Compound & Space group & Functional & Remark & Result \\
\hline
a-SiO2/(Ba,Te)Ox/a-HfO2 (Ba:Te = 75:25 in the interlayer) & - & ML-DFT (r2SCAN) & a learned potential made the glass; this method failed a lab check; the HfO2 is largely crystalline & threshold shift -1.191 V \\
Y2In3Ge5W5 & P-43m & ML-PBEsol+SOC & - & resistivity at 300 K 130 μΩ cm \\
N3SeS4Cl5 & P1 & ML-hybrid DFT (HSE06) & - & estimated band gap 2.64 eV \\
InxGa1−xAs (x = 0.0625)–AlP heterointerface grown on GaAs(001) & - & ML-HSE06+SOC & this method failed a lab check & electron barrier from the first layer into the second -0.25 eV \\
In0.1875Al0.0625Ga0.75As–InxAl1−xAs (x = 0.375) heterointerface grown on InAs0.5P0.5(001) & - & ML-HSE06+SOC & this method failed a lab check & electron barrier from the first layer into the second 0.56 eV \\
melt-quenched amorphous Ge26As6Te37Se31 & - & an ML model of a learned potential & - & density 4.75 g/cm³ \\
Hg8Y7FeO16 & C2/m, no. 12 & ML-r2SCANh & - & formation energy -2.35 eV/atom \\
(010) Fe4Al11 surface & P-1, no. 2 & ML-DFT (r2SCAN) & - & surface energy 1.64 J/m2 \\